Rough figures, taken from calculations and perturbed at random

Crystal  System  Functional  Remark  Result
α-Al2O3  Ca on the Al site paired with a Al vacancy [-4]  approximate HSE06  2 of the search's elastic bands or relaxations gave no result, which could hide a lower path; The guest and the vacancy have formal charges of one sign, so they may repel, and be kept together only by the definition  migration energy (within the (0 0 1) plane) 2.39 eV
4H-SiC  empty C lattice site adjacent to the C monovacancy  approximate HSE06  -  complex binding energy for total charge +2 1.06 eV